Task: estimate the ML-HSE06 + spin-orbit coupling result for the MgxHg1−xO (x = 0.375)/GaN interface, pseudomorphic on GaN(0001) (remark: this method failed a lab check).
Answer: band offset VBM(Mg0.375Hg0.625O) − VBM(GaN) 0.1 eV

Q: What does ML-HSE06 + spin-orbit coupling give for the MgxZn1−xO (x = 0.3125)/AlxGa1−xN (x = 0.25) interface, pseudomorphic on In0.375Ga0.625N(0001) (remark: this method failed a lab check)?
A: The band offset VBM(Mg0.3125Zn0.6875O) − VBM(Al0.25Ga0.75N) is -0.2 eV.

Task: estimate the ML-HSE06 + spin-orbit coupling result for the InxAl1−xP (x = 0.625)/GaAs1−xSbx (x = 0.25) interface, pseudomorphic on AlAs0.5625Sb0.4375(001) (remark: this method failed a lab check).
Answer: band offset VBM(In0.625Al0.375P) − VBM(GaAs0.75Sb0.25) -0.8 eV

Q: What does ML-HSE06 + spin-orbit coupling give for the Al0.875Ga0.125As0.625P0.375/In0.0625Al0.4375Ga0.5As0.1875P0.8125 interface, pseudomorphic on Si0.5Ge0.5(001) (remark: this method failed a lab check)?
A: The band offset VBM(Al0.875Ga0.125As0.625P0.375) − VBM(In0.0625Al0.4375Ga0.5As0.1875P0.8125) is -0.1 eV.

Task: estimate the ML-HSE06 + spin-orbit coupling result for the In0.25Ga0.75As0.25Sb0.75/InAs interface, pseudomorphic on GaSb(001) (remark: this method failed a lab check).
Answer: band offset VBM(In0.25Ga0.75As0.25Sb0.75) − VBM(InAs) 0.5 eV

Q: What does ML-HSE06 + spin-orbit coupling give for the AlxGa1−xAs (x = 0.125)/InxAl1−xP (x = 0.3125) interface, pseudomorphic on GaP(001) (remark: this method failed a lab check)?
A: The band offset VBM(Al0.125Ga0.875As) − VBM(In0.3125Al0.6875P) is 0.9 eV.

Q: What does ML-HSE06 + spin-orbit coupling give for the In0.3125Al0.6875As0.5P0.5/Ge1−xSnx (x = 0.0625) interface, pseudomorphic on GaAs(001) (remark: this method failed a lab check)?
A: The band offset VBM(In0.3125Al0.6875As0.5P0.5) − VBM(Ge0.9375Sn0.0625) is -1.3 eV.

Q: What does ML-HSE06 + spin-orbit coupling give for the InxAl1−xP (x = 0.75)/In0.5Al0.0625Ga0.4375As interface, pseudomorphic on AlAs0.25P0.75(001) (remark: this method failed a lab check)?
A: The band offset VBM(In0.75Al0.25P) − VBM(In0.5Al0.0625Ga0.4375As) is -0.7 eV.

Q: What does ML-HSE06 + spin-orbit coupling give for the MgS0.625Se0.125Te0.25/In0.625Ga0.375As0.625P0.375 interface, pseudomorphic on InP(001) (remark: this method failed a lab check)?
A: The band offset VBM(MgS0.625Se0.125Te0.25) − VBM(In0.625Ga0.375As0.625P0.375) is -1.1 eV.

Q: What does ML-HSE06 + spin-orbit coupling give for the In0.5625Ga0.4375As0.375P0.625/In0.875Al0.125As0.625P0.375 interface, pseudomorphic on InP(001) (remark: this method failed a lab check)?
A: The band offset VBM(In0.5625Ga0.4375As0.375P0.625) − VBM(In0.875Al0.125As0.625P0.375) is 0.0 eV.

Task: estimate the ML-HSE06 + spin-orbit coupling result for Al0.9375Ga0.0625As/Hg0.4375Cd0.4375Mg0.125S0.6875Se0.3125 on AlAs0.875Sb0.125(110) (remark: this method failed a lab check).
Answer: band offset VBM(Al0.9375Ga0.0625As) − VBM(Hg0.4375Cd0.4375Mg0.125S0.6875Se0.3125) 0.4 eV

Task: estimate the ML-HSE06 + spin-orbit coupling result for the InxGa1−xSb (x = 0.4375)/InxGa1−xSb (x = 0.375) interface, pseudomorphic on GaSb(001) (remark: this method failed a lab check).
Answer: band offset VBM(In0.4375Ga0.5625Sb) − VBM(In0.375Ga0.625Sb) 0.0 eV

Q: What does ML-HSE06 + spin-orbit coupling give for the GaP1−xSbx (x = 0.6875)/Ge1−xSnx (x = 0.125) interface, pseudomorphic on GaAs(110) (remark: this method failed a lab check)?
A: The band offset VBM(GaP0.3125Sb0.6875) − VBM(Ge0.875Sn0.125) is -0.1 eV.

Q: What does ML-HSE06 + spin-orbit coupling give for the InxGa1−xP (x = 0.25)/AlxGa1−xAs (x = 0.1875) interface, pseudomorphic on GaAs(001) (remark: this method failed a lab check)?
A: The band offset VBM(In0.25Ga0.75P) − VBM(Al0.1875Ga0.8125As) is -0.3 eV.

Q: What does ML-HSE06 + spin-orbit coupling give for the Si1−xSnx (x = 0.125)/Si1−xGex (x = 0.8125) interface, pseudomorphic on Si0.1875Ge0.8125(001) (remark: this method failed a lab check)?
A: The band offset VBM(Si0.875Sn0.125) − VBM(Si0.1875Ge0.8125) is -0.3 eV.

Task: estimate the ML-HSE06 + spin-orbit coupling result for the In0.5Ga0.5As0.5625Sb0.4375/MgSe interface, pseudomorphic on CdSe0.75Te0.25(110) (remark: this method failed a lab check).
Answer: band offset VBM(In0.5Ga0.5As0.5625Sb0.4375) − VBM(MgSe) 2.1 eV

Q: What does ML-HSE06 + spin-orbit coupling give for Zn0.375Cd0.625Se/MgS0.8125Se0.1875 on GaAs(001) (remark: this method failed a lab check)?
A: The band offset VBM(Zn0.375Cd0.625Se) − VBM(MgS0.8125Se0.1875) is 1.4 eV.

Task: estimate the ML-HSE06 + spin-orbit coupling result for the MgS/AlAs1−xPx (x = 0.25) interface, pseudomorphic on InP(001) (remark: this method failed a lab check).
Answer: band offset VBM(MgS) − VBM(AlAs0.75P0.25) -2.0 eV

Q: What does ML-HSE06 + spin-orbit coupling give for the AlxGa1−xSb (x = 0.875)/In0.1875Al0.8125As0.25Sb0.75 interface, pseudomorphic on InAs(001) (remark: this method failed a lab check)?
A: The band offset VBM(Al0.875Ga0.125Sb) − VBM(In0.1875Al0.8125As0.25Sb0.75) is 0.1 eV.

Q: What does ML-HSE06 + spin-orbit coupling give for Al0.125Ga0.875As0.25P0.75/GaAs on GaAs(001) (remark: this method failed a lab check)?
A: The band offset VBM(Al0.125Ga0.875As0.25P0.75) − VBM(GaAs) is -0.3 eV.

Task: estimate the ML-HSE06 + spin-orbit coupling result for the InxAl1−xAs (x = 0.1875)/In0.25Al0.5625Ga0.1875As interface, pseudomorphic on GaAs(001) (remark: this method failed a lab check).
Answer: band offset VBM(In0.1875Al0.8125As) − VBM(In0.25Al0.5625Ga0.1875As) -0.2 eV

Task: estimate the ML-HSE06 + spin-orbit coupling result for the Al0.875Ga0.125As0.5625P0.4375/In0.5Al0.3125Ga0.1875As0.8125P0.1875 interface, pseudomorphic on GaAs(001) (remark: this method failed a lab check).
Answer: band offset VBM(Al0.875Ga0.125As0.5625P0.4375) − VBM(In0.5Al0.3125Ga0.1875As0.8125P0.1875) -0.5 eV

Task: estimate the ML-HSE06 + spin-orbit coupling result for the In0.1875Ga0.8125As0.6875Sb0.3125/CdS interface, pseudomorphic on InP(001) (remark: this method failed a lab check).
Answer: band offset VBM(In0.1875Ga0.8125As0.6875Sb0.3125) − VBM(CdS) 1.7 eV

Q: What does ML-HSE06 + spin-orbit coupling give for the InAs1−xPx (x = 0.9375)/InP interface, pseudomorphic on InP(001) (remark: this method failed a lab check)?
A: The band offset VBM(InAs0.0625P0.9375) − VBM(InP) is 0.0 eV.

Task: estimate the ML-HSE06 + spin-orbit coupling result for the AlxGa1−xAs (x = 0.4375)/Cd0.9375Mg0.0625S0.9375Te0.0625 interface, pseudomorphic on In0.9375Ga0.0625P(001) (remark: this method failed a lab check).
Answer: band offset VBM(Al0.4375Ga0.5625As) − VBM(Cd0.9375Mg0.0625S0.9375Te0.0625) 1.0 eV

Q: What does ML-HSE06 + spin-orbit coupling give for the Zn0.75Mg0.25S0.3125Te0.6875/AlxGa1−xSb (x = 0.875) interface, pseudomorphic on AlSb(110) (remark: this method failed a lab check)?
A: The band offset VBM(Zn0.75Mg0.25S0.3125Te0.6875) − VBM(Al0.875Ga0.125Sb) is -0.7 eV.

Task: estimate the ML-HSE06 + spin-orbit coupling result for the AlxGa1−xSb (x = 0.25)/In0.9375Al0.0625As0.875Sb0.125 interface, pseudomorphic on GaSb(001) (remark: this method failed a lab check).
Answer: band offset VBM(Al0.25Ga0.75Sb) − VBM(In0.9375Al0.0625As0.875Sb0.125) 0.4 eV

Q: What does ML-HSE06 + spin-orbit coupling give for Hg0.5625Mg0.4375S/InP on MgSe(001) (remark: this method failed a lab check)?
A: The band offset VBM(Hg0.5625Mg0.4375S) − VBM(InP) is -0.7 eV.

Task: estimate the ML-HSE06 + spin-orbit coupling result for In0.5Ga0.5As/AlAs0.5625Sb0.4375 on In0.625Al0.375As(001) (remark: this method failed a lab check).
Answer: band offset VBM(In0.5Ga0.5As) − VBM(AlAs0.5625Sb0.4375) 0.1 eV

Q: What does ML-HSE06 + spin-orbit coupling give for AlAs/In0.5625Al0.375Ga0.0625P on In0.875Ga0.125P(001) (remark: this method failed a lab check)?
A: The band offset VBM(AlAs) − VBM(In0.5625Al0.375Ga0.0625P) is 0.1 eV.

Q: What does ML-HSE06 + spin-orbit coupling give for the Si1−xGex (x = 0.15625)/Si1−xGex (x = 0.6875) interface, pseudomorphic on GaAs(001) (remark: this method failed a lab check)?
A: The band offset VBM(Si0.84375Ge0.15625) − VBM(Si0.3125Ge0.6875) is -0.3 eV.

Task: estimate the ML-HSE06 + spin-orbit coupling result for Ge/In0.25Al0.75As on GaAs0.0625Sb0.9375(001) (remark: this method failed a lab check).
Answer: band offset VBM(Ge) − VBM(In0.25Al0.75As) 0.9 eV